# Properties predicted by machine learning for materials that may not exist

- Ca3LaSn12 (P4/mmm), (110) surface: ML-r²SCAN energy of adsorption of CO (r²SCAN meta-GGA) -0.65 eV
- Hf2Al3C4 (P6_3/mmc, hexagonal), (0001) surface plane: an ML model of the study of adsorption in HSE06+D4 (starting from r²SCAN's structures) HSE06+D4 adsorption energy of oxygen -1.56 eV
- Nb2B2C (R-3m, rhombohedral), (0001) surface plane: ML-RPBE E_ads of CO (RPBE) -1.33 eV
- Sc4BBi2 (I4/mmm), (001) surface: an ML model of the study of adsorption in HSE06+D4 (starting from r²SCAN's structures) E_ads of COOH (HSE06+D4) -1.58 eV
- Ca5La2Fe6Si8 (Cmmm), (100) surface: an ML model of the study of adsorption in HSE06 (starting from r²SCAN+rVV10's structures) energy of oxygen adsorption with the Heyd–Scuseria–Ernzerhof (HSE06) functional -2.26 eV
- Sc2GeAs (Cmcm, orthorhombic), (010) surface plane: an ML model of the study of adsorption in HSE06 (starting from r²SCAN+rVV10's structures) energy of sulfur adsorption with the Heyd–Scuseria–Ernzerhof (HSE06) functional -1.11 eV
- ScTi3Au2 (Cmcm, orthorhombic), (131) surface plane: ML-r²SCAN DFT-r2SCAN adsorption energy of atomic oxygen -3.51 eV
- La3Pd12CeS16 (Fm-3, cubic), (211) surface plane: ML-RPBE E_ads of CO (RPBE) -0.87 eV
- La7Mg2N8 (R-3m, rhombohedral), (10-14) surface plane: an ML model of the study of adsorption in HSE06+D4 (starting from r²SCAN's structures) E_ads of COOH (HSE06+D4) -2.42 eV
- LiGaTe2 (I-42d, tetragonal), (110) surface plane: ML-r²SCAN DFT-r2SCAN adsorption energy of atomic fluorine -0.15 eV
- NiPdP4 (P2_1/c, monoclinic), (010) surface plane: ML-r²SCAN energy of adsorption of CO (r²SCAN meta-GGA) -0.62 eV
- Mg3Cu4Ga7 (Immm), (123) surface: an ML model of the study of adsorption in HSE06 (starting from r²SCAN's structures) energy of hydrogen adsorption with the Heyd–Scuseria–Ernzerhof (HSE06) functional -0.07 eV
- CaPdTe2 (Cmcm, orthorhombic), (010) surface plane: ML-RPBE sulfur adsorption energy calculated with the RPBE functional 0.12 eV
- Cd3BeTe4 (P-43m, cubic), (100) surface plane: an ML model of the study of adsorption in HSE06 (starting from r²SCAN's structures) energy of sulfur adsorption with the Heyd–Scuseria–Ernzerhof (HSE06) functional 0.59 eV
- ordered Ge0.875Sn0.125Mn (Fm-3m, cubic), (100) surface plane: an ML model of the study of adsorption in HSE06+D4 (starting from r²SCAN+rVV10's structures) HSE06+D4 adsorption energy of oxygen -0.06 eV
- SrNiPu2N4 (Cmcm, orthorhombic), (101) surface plane: an ML model of the study of adsorption in HSE06+D4 (starting from r²SCAN's structures) HSE06+D4 adsorption energy of nitrogen 0.60 eV
- BiPtSe (P-3m1), (0001) surface: ML-RPBE hydrogen adsorption energy calculated with the RPBE functional 0.48 eV
- TaVCr (Imma, orthorhombic), (101) surface plane: an ML model of the study of adsorption in HSE06+D4 (starting from r²SCAN's structures) HSE06+D4 adsorption energy of hydrogen -1.29 eV
- Ag2CdSnSe3O (Cm, monoclinic), (010) surface plane: ML-r²SCAN energy of adsorption of NH3 (r²SCAN meta-GGA) -1.08 eV
- Cu3PdAu4 (P4/mmm, tetragonal), (104) surface plane: ML-RPBE E_ads of CO (RPBE) -1.07 eV
- Pt3Rh20Si6 (Fm-3m), (111) surface: ML-BEEF-vdW, on RPBE's structures E_ads(H) from BEEF-vdW -0.44 eV
- YCuGa3 (I-4m2, tetragonal), (112) surface plane: ML-RPBE nitrogen adsorption energy calculated with the RPBE functional 0.00 eV
- Tl2CdSnTe4 (I-42m, tetragonal), (110) surface plane: ML-r²SCAN DFT-r2SCAN adsorption energy of atomic chlorine -0.06 eV
- ZrIrZn (Amm2, orthorhombic), (100) surface plane: ML-RPBE hydrogen adsorption energy calculated with the RPBE functional -0.52 eV
- NiSe4 (P2_1/c, monoclinic), (100) surface plane: ML-RPBE hydrogen adsorption energy calculated with the RPBE functional 0.42 eV
- CoF3 (C2/c, monoclinic), (11-2) surface plane: an ML model of the study of adsorption in HSE06 (starting from r²SCAN's structures) E_ads of CO (HSE06) -0.38 eV
- BeP2O6 (P2/c, monoclinic), (100) surface plane: an ML model of the study of adsorption in HSE06+D4 (starting from r²SCAN+rVV10's structures) E_ads of H2O (HSE06+D4) -1.00 eV
- Fe9Ga (Cmmm, orthorhombic), (061) surface plane: ML-r²SCAN DFT-r2SCAN adsorption energy of atomic fluorine -1.31 eV
- Pd3Ge (Cmm2), (110) surface: an ML model of the study of adsorption in HSE06+D4 (starting from r²SCAN's structures) E_ads of CO (HSE06+D4) -1.68 eV
- TaW4C5 (Amm2), (001) surface: ML-r²SCAN DFT-r2SCAN adsorption energy of atomic nitrogen -1.40 eV
- GaPt7 (Pmma, orthorhombic), (001) surface plane: ML-RPBE E_ads of OH (RPBE) 0.51 eV
- Ti2Rh3In3 (P3m1), (21-31) surface: an ML model of the study of adsorption in HSE06+D4 (starting from r²SCAN+rVV10's structures) HSE06+D4 adsorption energy of oxygen -1.45 eV